Estimates for ideal, clean interfaces

Pm-3n Mo3Si(100) on P-3m1 CaZn2P2(0001) by ML-predicted r2SCAN+rVV10 (remark: this method failed a lab check: work of separation) -> work of separation 2.55 J/m²
Os(0001) on Ta-ended TaN(0001) (ε-TaN structure) by ML-predicted r2SCAN+rVV10 (remark: this method has passed no lab check, and failed one on pairs that react) -> work of separation 6.62 J/m²
tetragonal Mo5Ge3(100) covered by cubic TiC(100) by ML-predicted r2SCAN+rVV10 -> work of separation 1.91 J/m²
half-Heusler YPtSb(100) covered by tetragonal TiAlN2(001) [rock salt (100)] by ML-predicted r2SCAN+rVV10 (remark: this method failed a lab check: work of separation) -> work of separation 1.76 J/m²
Fm-3m Na2Te(110) on Fm-3m Cs2SnCl6(110) by ML-predicted r2SCAN+rVV10 -> work of separation 0.24 J/m²
tetragonal Bi2O2Se(103) covered by rock-salt LiF(100) by ML-predicted r2SCAN+rVV10 -> work of separation 0.36 J/m²
cubic InSb(100) covered by orthorhombic ZrPtGe(001) by ML-predicted r2SCAN+rVV10 (remark: this method failed a lab check: work of separation) -> work of separation 2.03 J/m²
I4/m Hf5Te4(100) on Pna21 LiB3O5(100) by ML-predicted r2SCAN+rVV10 (remark: this method failed a lab check: work of separation) -> work of separation 0.9 J/m²
TaN(10-11) [P-6m2] covered by orthorhombic Cu3Sn(001) by ML-predicted r2SCAN+rVV10 -> work of separation 3.05 J/m²
Im-3m Mo(110) on P21/c BaO2H2(001) by ML-predicted r2SCAN+rVV10 (remark: this method failed a lab check: work of separation) -> work of separation 0.93 J/m²
cubic SiGe(110) covered by fcc Ag(110) by ML-predicted r2SCAN+rVV10 (remark: this method failed a lab check: work of separation) -> work of separation 1.81 J/m²
F-43m ScPdSb(110) on I4/mmm Na3PaF8(110) by ML-predicted r2SCAN+rVV10 -> work of separation 0.97 J/m²